{"formula": "orthorhombic Al1 Mo4 N5", "sg": "#63", "xc": "ML-DFT (r2SCAN)", "bulk modulus B [GPa]": 328}
{"formula": "hexagonal Hg1 Pt2 Sb1", "sg": "#187", "xc": "ML-r2SCAN+rVV10", "bulk modulus B [GPa]": 144}
{"formula": "orthorhombic Ni1 Ru48 W15", "sg": "#42", "xc": "ML-DFT (r2SCAN)", "bulk modulus B [GPa]": 331}
{"formula": "monoclinic Au3 Ga2 Pd4", "sg": "#12", "xc": "ML-DFT (r2SCAN)", "bulk modulus B [GPa]": 158}
{"formula": "cubic Ba1 Ge1 Sr1 Zn1", "sg": "#216", "xc": "ML-DFT (r2SCAN)", "bulk modulus B [GPa]": 32.8}
{"formula": "tetragonal O2 Sr7 Tc3", "sg": "#139", "xc": "ML-DFT (r2SCAN)", "bulk modulus B [GPa]": 43.1}
{"formula": "CaFeTiTaP7", "sg": "Imma", "xc": "ML-DFT (r2SCAN)", "bulk modulus B [GPa]": 121}
{"formula": "orthorhombic Ge1 Na2 S3", "sg": "#36", "xc": "ML-r2SCAN+rVV10", "bulk modulus B [GPa]": 29.4}